Estimates for ideal, clean interfaces

| compound | functional | remark | result |
|---|---|---|---|
| Fm-3m ZrO2(111) on P4/nmm NaMgAs(001) | estimated r2SCAN+rVV10 | - | interface separation energy 0.5 J/m2 |
| I4/mmm NbGa3(001) on P42/mnm GeO2(100) | estimated r2SCAN+rVV10 | this method failed a lab check: work of separation | interface separation energy 1.3 J/m2 |
| tetragonal PbTiO3 (210) on a ZnTe (100) substrate | estimated r2SCAN+rVV10 | - | interface separation energy 0.9 J/m2 |
| AgCoO2 (0001) on a La4Ti3O12 (0001) substrate | estimated r2SCAN+rVV10 | - | interface separation energy 1.3 J/m2 |
| P63/mmc Tm(0001) on Cmcm CaTi2O4(001) | estimated r2SCAN+rVV10 | - | interface separation energy 2.6 J/m2 |
| V6Si5 (110) on a Zn (10-10) substrate | estimated r2SCAN+rVV10 | - | interface separation energy 2.7 J/m2 |
| In(101) on TiSi2(010) (C49 structure) | estimated r2SCAN+rVV10 | this method has passed no lab check, and failed one on pairs that react | work of interfacial separation per unit area 1.6 J/m2 |
| FePt (001) on a SrRuO3 (010) substrate | estimated r2SCAN+rVV10 | - | interface separation energy 4.7 J/m2 |
| Cr (110) on a BaBr2 (001) substrate | estimated r2SCAN+rVV10 | this method failed a lab check: work of separation | interface separation energy 0.8 J/m2 |
| YbSi2 (10-11) on a hexagonal NbN (10-12) substrate | estimated r2SCAN+rVV10 | - | interface separation energy 3 J/m2 |
| Fd-3m Bi2Ir2O7(100) on P4/mbm Hf3Ge2(100) | estimated r2SCAN+rVV10 | - | interface separation energy 5.3 J/m2 |
| HfTe3 (001) on a MgO (100) substrate | estimated r2SCAN+rVV10 | this method failed a lab check: work of separation | interface separation energy 0.5 J/m2 |
| ScB12 (111) on a Co2FeSi (111) substrate | estimated r2SCAN+rVV10 | - | interface separation energy 5.6 J/m2 |
| Cmcm TiSi2(021) on F-43m GaAs(110) | estimated r2SCAN+rVV10 | this method failed a lab check: work of separation | interface separation energy 1.2 J/m2 |
| Ba3SnO (110) on an AlInP2 (112) [zincblende (110)] substrate | estimated r2SCAN+rVV10 | this method failed a lab check: work of separation | interface separation energy 1.2 J/m2 |
| CoGe2 (110) on a TbMg (111) substrate | estimated r2SCAN+rVV10 | - | interface separation energy 3 J/m2 |
| Na (110) on a Zr5Al3C (10-11) substrate | estimated r2SCAN+rVV10 | - | interface separation energy 1.2 J/m2 |
| Ta (110) on a Dy2O2Te (101) substrate | estimated r2SCAN+rVV10 | this method failed a lab check: work of separation | interface separation energy 1.9 J/m2 |
| P63/mmc V2AlC(10-10) on Fm-3m GeTe(100) | estimated r2SCAN+rVV10 | this method failed a lab check: work of separation | interface separation energy 1.1 J/m2 |
| VN (100) on an InSb (100) substrate | estimated r2SCAN+rVV10 | this method failed a lab check: work of separation | interface separation energy 0.8 J/m2 |
| Ti2AlN (0001) on a TiB2 (0001) substrate | estimated r2SCAN+rVV10 | - | interface separation energy 8.4 J/m2 |
| Cu (110) on a NbAu2 (10-10) substrate | estimated r2SCAN+rVV10 | - | interface separation energy 3.8 J/m2 |
| Cd (0001) bonded to Si-terminated V3Si (111) | estimated r2SCAN+rVV10 | this method has passed no lab check, and failed one on pairs that react | work of interfacial separation per unit area 1.8 J/m2 |
| Zr (10-11) on a TmMg (100) substrate | estimated r2SCAN+rVV10 | - | interface separation energy 2.6 J/m2 |